ML estimates for real and hypothetical materials (not first-principles results).

We ran ML-DFT (r2SCAN) on v_Zn^× in monoclinic Zn3InN3 in P2, no. 3 (Zn-rich growth conditions) and found that its formation energy is 2.40 eV.